Estimates from a network trained on simulations for real and hypothetical materials.

ML-r²SCAN+rVV10 with HSE06 band edges predicts that a C (0001) [P6_3/mmc] contact on Cs2ZrCl6 (100) [Fm-3m] (remark: this method failed a lab check) has an electron injection barrier of 2.5 eV.
ML-r²SCAN+rVV10 with HSE06 band edges predicts that a MnAl (001) [P4/mmm] contact on CuScS2 (11-20) [P3m1] (remark: this method failed a lab check) has an electron injection barrier of 0.5 eV.
ML-r²SCAN+rVV10 with HSE06 band edges predicts that a VRh3 (100) [Pm-3m] contact on AgYTe2 (100) [P-42_1m] (remark: this method failed a lab check) has an electron injection barrier of 1.1 eV.
ML-r²SCAN+rVV10 with HSE06 band edges predicts that a Cu (100) [Fm-3m] contact on PbI2 (0001) [P6_3mc] [4H polytype] (remark: this method failed a lab check) has an electron injection barrier of -0.4 eV.
ML-r²SCAN+rVV10 with HSE06 band edges predicts that a TmTl (110) [Pm-3m] contact on ScAuSn (110) [F-43m] (remark: this method failed a lab check; 4f levels left out) has an electron injection barrier of 0.2 eV.
ML-r²SCAN+rVV10 with HSE06 band edges predicts that a TiN (100) [Fm-3m] contact on InP (111)B [F-43m] (remark: this method failed a lab check) has an electron injection barrier of 0.2 eV.
ML-r²SCAN+rVV10 with HSE06 band edges gives a Bi (0001) [R-3m] contact on AlInAs2 (001) [P-4m2] [zincblende (100)] (remark: this method failed a lab check) an electron injection barrier of 0.9 eV.
ML-r²SCAN+rVV10 with HSE06 band edges predicts that a Zr3Te (110) [I-4] contact on GeSb2Te4 (0001) [R-3m] (remark: this method failed a lab check) has an electron injection barrier of 0.1 eV.
ML-r²SCAN+rVV10 with HSE06 band edges gives a NdGa2 (10-11) [P6/mmm] contact on ThS2 (001) [Pnma], fit 2 (remark: this method failed a lab check; 4f levels left out) an electron injection barrier of 0.0 eV.
ML-r²SCAN+rVV10 with HSE06 band edges predicts that Fm-3m YH2(110) on Fm-3m MgO(100) (remark: this method failed a lab check) has an electron injection barrier of 2.0 eV.
ML-r²SCAN+rVV10 with HSE06 band edges gives a Bi2Ir2O7 (111) [Fd-3m] contact on Ba2SnO4 (001) [I4/mmm] (remark: this method failed a lab check) an electron injection barrier of 1.6 eV.
ML-r²SCAN+rVV10 with HSE06 band edges gives a CuS (0001) [P6_3/mmc] contact on PbO (100) [Pbcm] (remark: this method failed a lab check) an electron injection barrier of 0.5 eV.
ML-r²SCAN+rVV10 with HSE06 band edges predicts that Fm-3m Pb(111) on Fm-3m TbN(100) (remark: this method failed a lab check; 4f levels left out) has an electron injection barrier of -0.2 eV.
ML-r²SCAN+rVV10 with HSE06 band edges gives a ZrPtGe (001) [Pnma] contact on Al2O3 (0001) [R-3c] (remark: this method failed a lab check) an electron injection barrier of 4.2 eV.
ML-r²SCAN+rVV10 with HSE06 band edges gives Pm-3m CoGa(110) on P3121 BaZnO2(10-10) (remark: this method failed a lab check) an electron injection barrier of 1.8 eV.
ML-r²SCAN+rVV10 with HSE06 band edges predicts that a HfRu (100) [Pm-3m] contact on CaSnO3 (010) [Pnma] (remark: this method failed a lab check) has an electron injection barrier of 0.3 eV.